# Surrogate-model predictions for known or invented materials (not calculations)

## tetragonal Y₂TiGaH (space group #123)
ML-r2SCAN results
plasma frequency: 1.7 eV